Estimates, from a fitted model

For each compound: ML-estimated bulk modulus B [GPa]; ML-estimated hardness [HV]; ML-estimated total thermal conductivity [W/mK]
Au1 Nd3 O6: 140, 798, 2.49
La2Nb2.489Mo0.077: 61, 220, 3.98
B1 Ge3 Na1 O8: 80, 766, 2.60
nickel tetrafluoride: 26, 370, 3.78
H3 Na1 Ni1: 61, 210, 23.6
Ba4 Co1 S5: 48, 260, 1.11
Ta2Rh: 240, 660, 14.9
Fe2 In6 O14 Pt1: 190, 900, 4.06
Cl8 Cu9 S18 V4 Y2: 36, 250, 1.25
Bi1 N2 O8 Y1: 66, 190, 1.35
Li5 O9 Os1 Rh2: 100, 646, 3.30
Li1 Mn1 O13 Pt4 V3: 110, 644, 3.25
Cd1 F4 Na2 O10 Se2: 23, 180, 1.33
P0.8Ni0.2: 120, 1000, 12.0
Sb1 Se1 (Fm-3m): 45, 110, 1.09
Cr23Sb6 (Fm-3m): 120, 607, 5.9
Pd7 Ru9 Sb8: 170, 520, 6.0
Bi1 F1 S1: 47, 150, 1.26
As8 C3: 34, 440, 12.3
C1 Mn2: 180, 1200, 13.8
Ca1 Se3: 36, 190, 1.30
O6RuSSb: 57, 583, 3.80
As3 Rb1: 13, 170, 1.17
aluminum vanadate: 120, 1100, 4.45
Fe3 O8 V2: 130, 797, 4.21
Al2Ta3H12N3O12: 70, 440, 1.60
In2 O7 Ti2: 210, 1100, 2.46
ZrInCuC: 130, 480, 23.0
F7 H5 Na2: 18, 59, 2.73
C2 Mg1 O6 Sr1: 80, 380, 3.14
In2 O6 Sb1: 190, 900, 22.3
LaCo0.4Ga0.6O3: 170, 900, 3.38